Source of all values: a machine-learned model estimating the named method's output, not calculations or measurements. Some random noise has been added.

The estimated r²SCAN number for the interfacial work of separation of the Ni(111)/wurtzite-structured AlN(101̄0) stack with O impurities at 4.1e14 cm⁻² between the layers (remark: not checked against measurements) is 1.76 J/m^2.
Within the estimated r²SCAN approximation, the relaxed work of separation for La(001) on B-ended aluminium diboride-structured TiB₂(0001) with 8.4 atoms/nm² of Al trapped beneath the film (remark: not checked against measurements) takes the value 3.3 J/m^2.
In this work, the relaxed film-substrate work of separation for the Pt(001)/lithium niobate-structured LiTaO₃(101̄0) interface after the addition of 7.1e14 atoms/cm² of O (remark: not checked against measurements) at the estimated r²SCAN level is about 0.6 J/m^2.
With estimated r²SCAN, the relaxed film-substrate work of separation for Ir(001)/Fe2P-structured Pd₂Si(101̄1) with N at a coverage of 3/4 ML between film and substrate (remark: not checked against measurements) is 1.3 J/m^2.
System: Pd(001) on rock salt-structured CaO(001) with P at an areal density of 7.0 nm^-2 between them (remark: not checked against measurements); functional: estimated r²SCAN; impurity-modified work of separation: 0.6 J/m^2.
Estimated r²SCAN puts the segregation energy per dopant atom for Bi substituting for Si in the interfacial region of VSi₂ (CrSi2 type)/Si(110) (remark: an idealized interface) at about -0.6 eV.
The relaxed separation work obtained with estimated r2SCAN+rVV10 for an interface holding B at an areal density of 2.1 nm^-2 between TiN(001) and Ti-ended 312 MAX-structured Ti₃AlC₂(0001) (remark: this method has passed no lab check, and failed one on pairs that react) is about 3.2 J/m^2.
